## ReCuF₆ [R3̄, rhombohedral]
ML-r2SCAN+U shifted to the HSE06 gap results
predicted excess of the optical onset over the energy gap: 0.080 eV

## Cs2Zr(BO3)2 [R-3m]
ML-r2SCAN shifted to the HSE06 gap results
predicted excess of the optical onset over the energy gap: 0.873 eV

## Al₂SrSe₄ [P2₁/c, monoclinic]
ML-r2SCAN shifted to the HSE06 gap results
predicted excess of the optical onset over the energy gap: 0.251 eV

## K4Tc2OI10 [I4/mmm]
ML-r2SCAN+rVV10 shifted to the HSE06 gap results
predicted excess of the optical onset over the energy gap: 0.130 eV

## PbTl₂SiS₄ [P2/m, monoclinic]
ML-r2SCAN shifted to the HSE06 gap+SOC results
predicted excess of the optical onset over the energy gap: 0.479 eV

## C6H8SrO10S2 [P-1]
ML-r2SCAN+rVV10 shifted to the HSE06 gap results
predicted excess of the optical onset over the energy gap: 0.041 eV

## BaY2RhO6 [P21/c]
ML-r2SCAN shifted to the HSE06 gap results
predicted excess of the optical onset over the energy gap: 0.034 eV

## copper aluminate [Cccm, orthorhombic]
ML-r2SCAN shifted to the HSE06 gap results
predicted excess of the optical onset over the energy gap: 0.100 eV

## TcBaH₉ [Cmcm, orthorhombic]
ML-r2SCAN shifted to the HSE06 gap results
predicted excess of the optical onset over the energy gap: 0.490 eV

## NpNaRbCl₆ [P3̄1c, trigonal]
ML-r2SCAN+rVV10 shifted to the HSE06 gap results
predicted excess of the optical onset over the energy gap: 0.363 eV

## NbYON₂ [P1, triclinic]
ML-r2SCAN shifted to the HSE06 gap results
predicted excess of the optical onset over the energy gap: 0.267 eV

## OsRb₄O₄ [I4/m, tetragonal]
ML-r2SCAN shifted to the HSE06 gap results
predicted excess of the optical onset over the energy gap: 0.050 eV

## B₂P₂O₇F₂ [P1, triclinic]
ML-r2SCAN shifted to the HSE06 gap results
predicted excess of the optical onset over the energy gap: 0.643 eV

## Cu₄GaBr₂₆Cl₅ [I4/mmm, tetragonal]
ML-r2SCAN+rVV10 shifted to the HSE06 gap results
predicted excess of the optical onset over the energy gap: 0.110 eV

## UCa₃N₄ [P2/c, monoclinic]
ML-r2SCAN shifted to the HSE06 gap results
predicted excess of the optical onset over the energy gap: 0.222 eV

## Sr₂Cs₂SbP [C2, monoclinic]
ML-r2SCAN+rVV10 shifted to the HSE06 gap results
predicted excess of the optical onset over the energy gap: 0.295 eV